According to ML-DFT-r2SCAN, triclinic Fe₄Ni₂Ir₆Pd₃Rh (P-1, triclinic) has an electron-phonon resistivity at 300 K of 38 micro-ohm cm.

At the ML-r2SCAN with HSE06 band edges level, Sb on Ga's site in GaAlSb2 (Cm) (remark: further charges may be stable) shows an acceptor ionization energy (1-/0) of 1.2 eV.

At the ML-r2SCAN+rVV10 level, BaSiO₃(001) on top of Po(100) (remark: this method failed a lab check) shows a work of separation per unit area of 0.4 J/m².

According to ML-DFT-r2SCAN, the (10-1) surface of Nd2MgHfO6 (P21/c) (remark: 4f levels left out) has an E_vac − E_VBM of 5.9 eV.

According to ML-DFT-HSE06, a (10-14)-oriented rhombohedral CaSm₄HfPdO₁₀ surface (R-3c, rhombohedral) (from the bulk band edges) (remark: 4f levels left out) has an E_vac − E_VBM of 5.5 eV.

At the ML-DFT-r2SCAN level, a-Si₂₄C₃₁H₄₅ (at.%, 2.045 g/cc) (remark: a learned potential made the glass) shows a static dielectric constant of 6.1.

At the ML-r2SCAN+rVV10 with HSE06 band edges level, hexagonal NbN(10-12) on a Si(100) substrate, lattice match 2 (remark: this method failed a lab check) shows a Φ_Bn of 0.5 eV.

At the ML-r2SCAN+rVV10 with HSE06 band edges level, Mg₂Si(111) on a GaBO₃(10-14) substrate shows a VBM of the film relative to the substrate of 5.1 eV.